formula & space group & case & theory & remark & result \\
\hline
Ba$_3$In$_2$Te$_2$S$_4$ & Imm2 & temp. 300 K & ML-r²SCAN & - & κ$_{lat}$ without phonon-isotope scattering 1.28 W/mK \\
a-Si$_{0.21}$As$_{0.33}$Te$_{0.46}$ & - & - & ML-r²SCAN+D3 & a learned potential made the glass & estimated electronic gap not counting tail states 1.24 eV \\